Estimated by a model fitted to DFT

hexagonal Ti2AlC (0001) on cubic Yb (110) was studied in ML-r²SCAN+rVV10, where its interface separation energy equals 2 J m⁻².
Within ML-r²SCAN+rVV10, orthorhombic HfSi2 (010) on X1-La2SiO5 (100) (remark: this method failed a lab check: work of separation) is found to have an interface separation energy of 1.27 J m⁻².
Within ML-r²SCAN+rVV10, cubic ScSe (100) on hexagonal YB2 (11-20) is found to have an interface separation energy of 2.07 J m⁻².
Within ML-r²SCAN+rVV10, monoclinic Ta2Te3 (20-1) on cubic Nb3Ge (100) is found to have an interface separation energy of 1.68 J m⁻².
P6/mmm NbB2(0001) on Fm-3m Li2Te(111) was studied in ML-r²SCAN+rVV10 (remark: this method failed a lab check: work of separation), where its interface separation energy equals 1.11 J m⁻².
hexagonal Pt2B (0001) on fcc Ag (100) was studied in ML-r²SCAN+rVV10, where its interface separation energy equals 2.91 J m⁻².
Within ML-r²SCAN+rVV10, P63/mmc YSF(0001) on Pnnm Bi2O2S(021) is found to have an interface separation energy of 0.97 J m⁻².
Within ML-r²SCAN+rVV10, rhombohedral ZnSnF6 (01-12) on β-CdUO4 (010) is found to have an interface separation energy of 0.44 J m⁻².
tetragonal Ta2Si (101) on trigonal ZrSe2 (0001) was studied in ML-r²SCAN+rVV10 (remark: this method failed a lab check: work of separation), where its interface separation energy equals 1.28 J m⁻².
hexagonal Tc (10-10) on cubic ZrN (100) was studied in ML-r²SCAN+rVV10, where its interface separation energy equals 3.15 J m⁻².
hexagonal NiSb (10-10) on hexagonal WC (11-20) was studied in ML-r²SCAN+rVV10, where its interface separation energy equals 2.76 J m⁻².
Within ML-r²SCAN+rVV10, pyrochlore Bi2Ru2O7 (100) on pyrochlore Bi2Ir2O7 (100) is found to have an interface separation energy of 3.02 J m⁻².
Within ML-r²SCAN+rVV10, R-3m Pt3Te4(0001) on P4/mmm CuAu(001) is found to have an interface separation energy of 1.72 J m⁻².
Within ML-r²SCAN+rVV10, Cmcm VB(111) on Fm-3m PrH2(110) is found to have an interface separation energy of 2.11 J m⁻².
Within ML-r²SCAN+rVV10, hexagonal PtSn (10-10) on monoclinic Pt3Si (10-1) is found to have an interface separation energy of 2.64 J m⁻².
cubic TaN (100) on rock-salt LiF (100) was studied in ML-r²SCAN+rVV10 (remark: this method failed a lab check: work of separation), where its interface separation energy equals 0.57 J m⁻².
trigonal ZrTe2 (0001) on Heusler Co2FeGa (100) was studied in ML-r²SCAN+rVV10, where its interface separation energy equals 1.38 J m⁻².
Within ML-r²SCAN+rVV10, P6222 TaGe2(0001) on Fm-3m Xe(111) (remark: this method failed a lab check: work of separation) is found to have an interface separation energy of 0.29 J m⁻².
cubic NaBr (110) on cubic MgAl2O4 (100) was studied in ML-r²SCAN+rVV10, where its interface separation energy equals 0.87 J m⁻².
Within ML-r²SCAN+rVV10, cubic ZrMo2 (111) on orthorhombic V6Si5 (110) is found to have an interface separation energy of 5.11 J m⁻².
monoclinic TaAs2 (20-1) on tetragonal TaP (001) was studied in ML-r²SCAN+rVV10, where its interface separation energy equals 4.1 J m⁻².
Within ML-r²SCAN+rVV10, Ti (0001) deposited on Mo2B (101) (remark: this method has passed no lab check, and failed one on pairs that react) is found to have a work of interfacial separation per unit area of 5.17 J m⁻².
Within ML-r²SCAN+rVV10, Hf (0001) deposited on YVO4 (100) (remark: this method failed a lab check: a work of adhesion's change between two substrates) is found to have a work of interfacial separation per unit area of 2.37 J m⁻².
cubic PbS (100) on cubic ScNiBi (100) was studied in ML-r²SCAN+rVV10, where its interface separation energy equals 1.61 J m⁻².
Aem2 Bi2TeO5(100) on Fm-3m KF(100) was studied in ML-r²SCAN+rVV10, where its interface separation energy equals 0.44 J m⁻².
Within ML-r²SCAN+rVV10, cubic InP (110) on monoclinic HfSe3 (10-1) is found to have an interface separation energy of 0.53 J m⁻².
monoclinic ZrTe3 (001) on fcc Al (100) was studied in ML-r²SCAN+rVV10, where its interface separation energy equals 0.61 J m⁻².
Pm-3m Ni3Si(100) on Pnma ZrPtGe(100) was studied in ML-r²SCAN+rVV10, where its interface separation energy equals 4.35 J m⁻².
Within ML-r²SCAN+rVV10, hexagonal Zr (10-11) on cubic ScF3 (110) (remark: this method failed a lab check: work of separation) is found to have an interface separation energy of 1.43 J m⁻².
Within ML-r²SCAN+rVV10, tetragonal MnPd (110) on TiO2 (101) (I4_1/amd) (remark: this method failed a lab check: work of separation) is found to have an interface separation energy of 1.39 J m⁻².
Within ML-r²SCAN+rVV10, ferroelectric orthorhombic HfO2 (100) on γ-Sr2GeSe4 (100) is found to have an interface separation energy of 0.45 J m⁻².
Within ML-r²SCAN+rVV10, orthorhombic CrB (111) on orthorhombic ScAlN2 (110) [wurtzite (10-10)] (remark: this method failed a lab check: work of separation) is found to have an interface separation energy of 2.33 J m⁻².